Rough figures, taken from calculations and perturbed at random

alpha-quartz O<sub>2</sub>Si, C<sub>Si</sub>–Cu<sub>i</sub> center
functional: approximate HSE06
remark: the host may rearrange around C_Si–Cu_i(-1); C_Si–Cu_i(-2) can rearrange into a lower defect; the host may rearrange around C_Si–Cu_i(-2); some electrons of C_Si–Cu_i(-2) may be the host's own; C_Si–Cu_i can rearrange into a lower defect
double acceptor level (−/2−) above E<sub>v</sub>: 7.45 eV

sapphire (Al<sub>2</sub>O<sub>3</sub>), Zn<sub>Al</sub>–Va<sub>O</sub> center
functional: approximate HSE06
acceptor ionization energy (0/−): 3.97 eV

wurtzite GaN, Li<sub>Ga</sub>–Zn<sub>Ga</sub> center
functional: approximate HSE06
double acceptor level (−/2−) above E<sub>v</sub>: 1.19 eV

monoclinic ordered Hf<sub>0.5</sub>Zr<sub>0.5</sub>O<sub>2</sub> in Pc, C<sub>O</sub>–C<sub>O</sub> center, ordered mixed crystal
functional: approximate HSE06
remark: a level of C_O–C_O may be missing
transition level (2−/4−) above E<sub>v</sub>: 4.67 eV

monoclinic HfO2 in P21/c, Al on Hf's site next to Ca on Hf's site
functional: approximate HSE06
remark: the host may rearrange around Al_Hf–Ca_Hf(0); the host may rearrange around Al_Hf–Ca_Hf(-1)
acceptor ionization energy (0/−): 0.38 eV

4H-SiC in P63mc, P on Si's site next to vanadium (V, which isn't a vacancy) on Si's site
functional: approximate HSE06
donor level (+/0) above E<sub>v</sub>: 1.71 eV

cubic MgO in Fm-3m, Li<sub>Mg</sub>–N<sub>O</sub> center
functional: approximate HSE06
transition level (3+/0) above E<sub>v</sub>: 1.03 eV

monoclinic O<sub>2</sub>Zr in P2<sub>1</sub>/c, La<sub>Zr</sub>–N<sub>O</sub> center
functional: approximate HSE06
remark: the host may rearrange around La_Zr–N_O(+4)
transition level (4+/3+) above E<sub>v</sub>: 1.1 eV

cubic Y2O3 in Ia-3, F on O's site next to Zr on Y's site
functional: approximate HSE06
double donor level (2+/+) above E<sub>v</sub>: 4.17 eV

monoclinic GaInO<sub>4</sub>Zn in P2/m, N<sub>O</sub>–Zn<sub>Ga</sub> center, ordered mixed crystal
functional: approximate HSE06
remark: the host may rearrange around N_O–Zn_Ga(+2)
transition level (2+/−) above E<sub>v</sub>: 1.46 eV